Properties predicted by machine learning for known or invented materials:

[ML-r2SCAN+rVV10] film of rhombohedral CaCN2 (11-20) on cubic InP (100) (remark: this method failed a lab check): work of separation = 0.78 J/m²
[ML-r2SCAN+rVV10 with HSE06 band edges] cubic PtSn2 (110) deposited on rhombohedral InSe (0001) (remark: this method failed a lab check): Ec − EF at the interface = -0.09 eV
[ML-PBE0] zinc(II) chloride [No. 205]: estimated electronic band gap = 5.63 eV
[ML-r2SCAN] Re3Nb on amorphous ZrO2 (remark: a learned potential made the glass; this method failed a lab check): Φm,eff = 4.07 eV
[ML-r2SCAN] Ag2Sn(SeO4)2 [No. 115]: formation energy = -0.72 eV atom⁻¹
[ML-r2SCAN] CoAl on β-Ga2O3(-201): interfacial energy per unit area (γ_int) = -1.59 J/m²
[ML-r2SCAN+rVV10 with HSE06 band edges] cubic Li2Se (111)/cubic CaS (100) heterostructure: valence band offset ΔEv (positive if lower in CaS) = 0.32 eV
[ML-r2SCAN+rVV10] I4/mmm Pr2O2Te(102) on P3121 BiPO4(10-10) (remark: this method failed a lab check): work of separation = 0.84 J/m²
[ML-r2SCAN+rVV10] Pb (111) bonded to Si2N2O (010) (remark: this method failed a lab check): work of separation = 0.93 J/m²
[ML-r2SCAN+rVV10] In2Ga3O5F5 [No. 12]: B0 = 120 GPa
[an ML model of a learned potential] Y2O3-SiO2-La2O3 glass (34.1 mol% Y2O3 and 10.9 mol% La2O3, balance SiO2): mass density (ρ) = 4.46 g/cm³
[ML-r2SCAN+rVV10] amorphous Zn45Ge35W14Sn6 oxide (remark: a learned potential made the glass): Young's modulus E = 71 GPa
[ML-r2SCAN with HSE06 band edges] BaCu2P3 [No. 14], barium vacancy, in the growth limit that most favours this defect (remark: further charges may be stable): formation energy for EF in the middle of the band gap = 1.20 eV
[ML-r2SCAN] Hf3CoIr2Bi3 [No. 189]: plasma frequency = 2.08 eV
[ML-r2SCAN+rVV10] film of orthorhombic AlTaO4 (001) on NaCl-type NaI (100) (remark: this method failed a lab check): work of separation = 0.39 J/m²
[ML-r2SCAN+rVV10] film of tetragonal ZrS (001) on orthorhombic AgCu2PS4 (110) (remark: this method failed a lab check): work of separation = 0.52 J/m²
[ML-HSE06] CrNb3Se8 [No. 160]: estimated electronic band gap = 0.00 eV
[ML-r2SCAN] Ra4AgAuO6 [No. 9] (remark: without LO-TO splitting): highest optical phonon frequency at Γ = 559 cm^-1
[ML-r2SCAN+rVV10] Na2Tl4Te9 [No. 2]: electron effective mass = 0.33 m_e
[ML-r2SCAN+rVV10] film of cubic KBr (100) on tetragonal AlInP2 (112) [zincblende (110)] (remark: this method failed a lab check): work of separation = 0.22 J/m²
[ML-r2SCAN+rVV10 with HSE06 band edges] face-centered cubic Th (100) deposited on cubic NaF (100) (remark: this method failed a lab check): Ec − EF at the interface = 1.69 eV
[ML-HSE06] Mg3Ni3PdO8 [No. 166]: ε∞ = 4.27
[ML-r2SCAN+rVV10 with HSE06 band edges] Pnma SrZrO3(001) on Fd-3m Ge(110): valence band offset ΔEv (positive if lower in Ge) = -4.30 eV
[ML-r2SCAN] Ba4SrRu3O12 [No. 186], (10-10) surface: ionization energy = 2.59 eV